Estimates, from a fitted model

<!-- NbO$_{1.67}$S$_{0.33}$ ML-estimated elastic constant c13: 220 gigapascals -->